Task: estimate the ML-HSE06 result for Pb5La10Se8S12 (space group Cmcm).
Answer: estimated least direct gap 2.09 eV

Q: What does ML-r2SCAN+rVV10 give for Rb3I2Br (space group P-3m1)?
A: The estimated least direct gap is 4.35 eV.

Q: What does ML-HSE06 give for YHICl (space group Pmn21)?
A: The estimated least direct gap is 4.23 eV.

Task: estimate the ML-r2SCAN+rVV10 result for Dy2Te5O13 (space group P-1) (remark: 4f levels left out).
Answer: estimated least direct gap 3.48 eV

Task: estimate the ML-HSE06+D3 result for SF7I (space group P21/c).
Answer: estimated least direct gap 5.28 eV

Task: estimate the ML-PBE0 result for CdLi2O2 (space group P-3m1).
Answer: estimated least direct gap 4.66 eV

Q: What does ML-r²SCAN give for PtY2CaO6 (space group P21/c)?
A: The estimated least direct gap is 2.77 eV.

Task: estimate the ML-r²SCAN result for AgAsP2Se6 (space group P312).
Answer: estimated least direct gap 1.34 eV

Task: estimate the ML-HSE06 result for SrIn2Bi2Te3Se4 (space group C2/c).
Answer: estimated least direct gap 1.65 eV

Task: estimate the ML-r2SCAN+rVV10 result for In2Si9WN16 (space group R3).
Answer: estimated least direct gap 2.15 eV

Task: estimate the ML-r2SCANh result for SnCd2SiN4 (space group I-4).
Answer: estimated least direct gap 2.05 eV

Q: What does ML-r²SCAN give for YAlLi2O4 (space group I-4)?
A: The estimated least direct gap is 5.43 eV.

Q: What does ML-r2SCAN+rVV10 give for ZrBa3O5 (space group I4/mcm)?
A: The estimated least direct gap is 3.19 eV.

Task: estimate the ML-r2SCANh result for KCrP2O5S2 (space group C2).
Answer: estimated least direct gap 3.57 eV

Q: What does ML-r2SCAN+rVV10 give for RbInSe4 (space group P-42m)?
A: The estimated least direct gap is 1.73 eV.

Task: estimate the ML-HSE06 result for PbTe2O8 (space group P2/c).
Answer: estimated least direct gap 2.18 eV